ML-r2SCAN+rVV10 predicts that a monoclinic Ra₂Li₂TiNiN₄(103̄) slab (space group P2₁) has a surface energy σ of 0.88 J m-2.

ML-r2SCAN+U predicts that a cubic Zn₂Ge₃O₈(110) slab (space group P4₃32) has a surface energy σ of 1.24 J m-2.

ML-r²SCAN gives the (0001) surface of K2TaSbO6 (space group R3) a surface energy σ of 0.26 J m-2.

ML-r2SCAN+rVV10 gives the (312) face of tetragonal calcium chloride (CaCl₂) (space group I4̄2d) a surface energy σ of 0.36 J m-2.